Machine-learning estimates for real and hypothetical materials (not first-principles results).

Calculations on the (010) surface of Ba2ScGaTe5 (space group Cmc21) (from the bulk band edges) with ML-r2SCAN+rVV10 yield an E_vac − E_VBM of 5.53 eV.